Approximate values from a learned model for possibly hypothetical materials (not calculations)

Compound & Symmetry & System & Theory & Remark & Result \\
\hline
BaIn2O4 & P21/m, No. 11 & indium-site niobium (Nb_In) & ML-HSE & further charges may be stable & transition level ε(0/-) measured from the VBM 4.1 eV \\
AlGe4Ir & F-43m, No. 216 & - & ML-r²SCAN & - & compression modulus 99 GPa \\
In0.8125Al0.1875As0.5Sb0.5–Ga0.4375In0.5625Sb heterointerface grown on InSb(110) & - & - & ML-HSE06 with spin–orbit coupling & this method failed a lab check & conduction band offset ΔEc (positive if lower in In0.8125Al0.1875As0.5Sb0.5) 0.3 eV \\
FeTi on an amorphous SiO2 substrate & - & - & ML-r²SCAN & a learned potential made the glass; this method failed a lab check & effective work function 3.7 eV \\
β-Al1.25In0.25Ga0.5O3/β-Al1.5In0.25Ga0.25O3 on β-AlIn0.25Ga0.75O3(001) & - & - & an ML model of a dielectric-dependent hybrid with spin–orbit coupling & this method failed a lab check & conduction band offset ΔEc (positive if lower in β-Al1.25In0.25Ga0.5O3) 0.2 eV \\
La2N2Pt & C2/c, No. 15 & at 300 K & ML-r²SCAN & - & isotopically pure κph 3.0 W m⁻¹ K⁻¹ \\
Sc2CuTh & P4/mmm, No. 123 & - & ML-r2SCAN+rVV10 & - & formation energy -0.1 eV per atom \\
amorphous S0.58Ge0.27Ga0.15 & - & - & ML-HSE & a learned potential made the glass & estimated band gap (tail states excluded) 2.6 eV \\
BaZn(HfO3)2(0001) & P-31c, No. 163 & - & ML-r²SCAN & - & ionisation energy 4.1 eV \\
amorphous Ge0.47Si0.35B0.18O1.91 & - & - & ML-r2SCAN+rVV10 & a learned potential made the glass & E 47 GPa \\
Zn3CoPt5Au3 & Cm, No. 8 & - & ML-r²SCAN & - & Drude plasma frequency 4.7 eV \\
AgCu2YO2(VO4)2 & P1, No. 1 & - & ML-r²SCAN & - & me* 4 m₀ \\
C20H14BN & P21 & - & ML-HSE & - & estimated Eg 2.8 eV \\
I41/amd ZrSiO4(100) on P63mc CdSe(10-10) & - & - & ML-r2SCAN+rVV10 with HSE06 band edges & - & valence band offset ΔEv (positive if lower in CdSe) -3.1 eV \\
AgCdZnAlTe4 & I-4, No. 82 & tellurium self-interstitial (Te_i) & ML-r2SCAN+rVV10 with HSE06 band edges & further charges may be stable & transition level ε(+/0) measured from the VBM 0.3 eV \\
Zn3BeTe4 & P-43m & - & ML-r²SCAN & - & hole effective mass 0.5 m₀ \\